Surrogate-model predictions

Compound  Functional  Remark  Work of separation [J/m²]
YMg(110) covered by titanium disilicide (010) [Fddd]  ML-predicted r2SCAN+rVV10  -  2.5
tungsten disulfide (0001) covered by nickel(111)  ML-predicted r2SCAN+rVV10  this method failed a lab check: work of separation  1.33
antimony selenide (100) covered by magnesium stannide (111)  ML-predicted r2SCAN+rVV10  -  0.51
yttrium(0001) on top of tantalum disilicide (10−11)  ML-predicted r2SCAN+rVV10  this method has passed no lab check, and failed one on pairs that react  3.05
R-3m Ba3As2O8(0001) on Cm ScAl3N4(010) [wurtzite (11-20)]  ML-predicted r2SCAN+rVV10  -  0.97
YbIn(111) covered by Cu3Au(110)  ML-predicted r2SCAN+rVV10  -  2.55
P63/mmc Ru(10-11) on P63/mmc Os(10-10)  ML-predicted r2SCAN+rVV10  -  6.28
TiIr3(110) covered by NdPt2(110)  ML-predicted r2SCAN+rVV10  -  4.53
Y(0001) on Na2O(111) (antifluorite structure)  ML-predicted r2SCAN+rVV10  this method failed a lab check: a work of adhesion's change between two substrates  0.67
titanium aluminum carbide 312 (0001) covered by LaCu2(10-11)  ML-predicted r2SCAN+rVV10  -  3.02
hexagonal gallium nitride (10-10) covered by cesium(100)  ML-predicted r2SCAN+rVV10  this method failed a lab check: work of separation  0.83
barium disilicate (100) covered by copper monotelluride (001)  ML-predicted r2SCAN+rVV10  this method failed a lab check: work of separation  0.2
F-43m ScPtSb(100) on Pa-3 RuTe2(100)  ML-predicted r2SCAN+rVV10  -  1.53
Hf5Al3N(10-11) covered by beryllium(0001)  ML-predicted r2SCAN+rVV10  -  2.92
ErMg(111) covered by pentavanadium trisilicide (101)  ML-predicted r2SCAN+rVV10  -  3.19
P4mm PbTiO3(100) on F-43m BN(100)  ML-predicted r2SCAN+rVV10  -  2.94
beryllium selenide (110) covered by FeAl3Si2(100)  ML-predicted r2SCAN+rVV10  this method failed a lab check: work of separation  0.77
nickel nitride (0001) covered by aluminum(110)  ML-predicted r2SCAN+rVV10  -  3.77
iridium(001) on top of molybdenum disilicide (001)  ML-predicted r2SCAN+rVV10  this method has passed no lab check, and failed one on pairs that react  5.36
cubic zinc sulfide (100) covered by erbium antimonide (100)  ML-predicted r2SCAN+rVV10  this method failed a lab check: work of separation  0.81
platinum(001) on top of Ti-terminated pentatitanium trisilicide (10−11)  ML-predicted r2SCAN+rVV10  this method has passed no lab check, and failed one on pairs that react  5.72
thallium hexachloroplatinate (111) covered by iron(II,III) oxide (111)  ML-predicted r2SCAN+rVV10  this method failed a lab check: work of separation  1.24
Si3Ge(112) [diamond structure (110)] covered by cubic zinc sulfide (100)  ML-predicted r2SCAN+rVV10  -  1.68
I41md NbP(101) on R-3m PtTe(0001)  ML-predicted r2SCAN+rVV10  -  1.14